Output of a DFT surrogate for real and hypothetical materials (not first-principles results).

Within an ML model of the study of adsorption in HSE06+D4 (starting from r2SCAN+rVV10's structures), a TiCu3(1 1 1) slab [Pm-3m, no. 221] is found to have an adsorption energy of O by HSE06+D4 of -1.84 eV.